Estimated by a model fitted to DFT

cubic ThTe(111) on rhombohedral FeBO$_3$(0001) by surrogate r2SCAN+rVV10 (remark: this method failed a lab check: work of separation) → work of separation W$_{sep}$ 3.1 J m-2
C2/m TiO(20-1) on Pmmn TaNi3(010) by surrogate r2SCAN+rVV10 → work of separation W$_{sep}$ 3.4 J m-2